Machine-learned estimates follow: all values approximate what the named method would give, and none is a calculation or measurement. Some random noise has been added.

Note on the TiAl(101)/Ta₂C(011̄2) (anti-CdI2 structure) stack with an amount of C equivalent to 0.62 ML between the layers (remark: not checked against measurements): work of separation with ML-DFT (r2SCAN) is 3.07 J m⁻².
For the Zn_Si substitutional defect at the boundary between Si(110) and a film of RhSi (remark: an idealized interface), we find the ML-DFT (r2SCAN) dopant segregation energy (best interface site relative to the semiconductor interior, negative if the interface is preferred) to be -2.0 eV.
Note on the Sr–B complex (Sr$_\text{Ge}$–B$_\text{i}$) in zincblende Si$_{0.5}$Ge$_{0.5}$ (chemically ordered alloy): pair binding energy for neutral defects (isolated defects minus complex) with ML-hybrid DFT (HSE06) is 2.8 eV.
With the ML-r2SCAN+rVV10 functional, the relaxed film-substrate work of separation for an overlayer of Ta(110) on Al₂O₃(100) (β-gallia structure) with 7.7e14 H atoms per square centimetre at the buried interface (remark: this method failed a lab check: a work of adhesion's change between two substrates) works out to 0.2 J m⁻².
Modelling interstitial Sc at the plane of contact between Ti₂AlN and Si(110) (remark: an idealized interface) with ML-DFT (r2SCAN), one finds that the dopant segregation energy is about -2.34 eV.
For a pair made of interstitial C and the Zn vacancy in cubic zinc sulphide, ML-hybrid DFT (HSE06) gives the binding energy of the complex (neutral pair from neutral constituents, energy released on pairing) as 3.44 eV.
Method: ML-DFT (r2SCAN); property: work of separation; structure: the Cu(111)/ZrN(110) (rock salt structure) interface after the addition of P at 6.8 atoms per nm² (remark: not checked against measurements); value: about 1.8 J m⁻².
ML-hybrid DFT (HSE06) puts the pair binding energy (neutral defects, isolated defects minus complex) for Mn on Cu's site next to interstitial Pt in Cu2O (Pn-3m) at 2.37 eV.
This section concerns Al(001)/MgO(001) (rock salt structure) with O at an areal density of 11.4 nm^-2 between film and substrate (remark: this method failed a lab check: a work of adhesion's change between two substrates), whose work of separation (relaxed, with the impurity staying on whichever surface gives the lower energy) in ML-r2SCAN+rVV10 is 1.1 J m⁻².
The short answer is that the ML-DFT (r2SCAN) interface segregation energy (referenced to the dopant inside the semiconductor, negative if the best interface site attracts it) for Ge at a site normally held by Si at the buried interface of Sr-covered Si(111) (remark: an idealized interface) is about -0.16 eV.
ML-DFT (r2SCAN) predicts the dopant segregation energy (positive if the dopant prefers the semiconductor interior to every interface site) for C at an interstitial site located at the Ge(111)/ZrGe₂ (C49) boundary (remark: an idealized interface) to be -2.1 eV.
Entry for the defect in Ge made by adding an interstitial Na atom to a vacancy decorated with one Sn on adjacent substitutional sites: ML-hybrid DFT (HSE06) trapping energy (energy released when the neutral cluster binds one more neutral interstitial) = 1.16 eV.
The interface segregation energy (lowest-energy interface site minus semiconductor bulk site) obtained with ML-DFT (r2SCAN) for interstitial W where Ca₅Ge₃ (relaxed from COD 1525750) meets SiGe(110) (remark: an idealized interface) is -1.2 eV.
According to ML-r2SCAN+rVV10, the relaxed work of separation for the K(110)/LaAlO₃(112̄0) (rhombohedral perovskite structure) interface with 6.6e14 atoms/cm² of Cl (remark: this method failed a lab check: a work of adhesion's change between two substrates) equals 0.51 J m⁻².
The segregation energy (negative when the best interface site is more stable than a site inside the semiconductor) obtained with ML-DFT (r2SCAN) for an interstitial Zn atom located at the Si(001)/Li boundary (remark: an idealized interface) is -2.32 eV.
For the interfacial dopant segregation energy for one Sn atom in place of a host Si atom at the Si(111) face beneath a layer of Ga (α-gallium) (remark: an idealized interface), the ML-DFT (r2SCAN) value is -0.05 eV.
Applied to the Se3SV cluster in germanium (remark: all defects neutral), ML-hybrid DFT (HSE06) gives the total binding energy as 8.6 eV.
